# A fitted model's guesses for real and hypothetical materials (not simulated directly)

formula  symmetry  case  functional  remark  result
BaInAsSe  No. 160  -  ML-r2SCAN and r2SCAN+rVV10  -  static dielectric constant 14.7
RuRhSn4  No. 140  neutral Sn vacancy defect, Sn-rich limit  ML-r²SCAN  -  E_form 1.29 eV
ZrRu2/AlAs (001) interface  -  -  ML-r2SCAN with HSE06 band edges  this method failed a lab check  n-type SBH 0.73 eV
monolayer BiOI on 1T-TaSe2  -  -  ML-r2SCAN+rVV10  -  unrelaxed W_sep 0.24 J/m2
ZrSe2S3O14  No. 148  -  ML-r2SCAN+rVV10  -  E_form -1.51 eV per atom
Ba/AlN (10-10) interface  -  -  ML-r²SCAN  -  energy per unit interface area 1.61 J/m2
a-ZnO-GeO2-In2O3 (19.4 mol% GeO2 and 7.5 mol% In2O3, balance ZnO)  -  -  ML-r2SCAN+rVV10  a learned potential made the glass  ΔE_form -1.64 eV per atom
La3PdBa2  No. 11  -  ML-r²SCAN  -  free-carrier plasma frequency 1.57 eV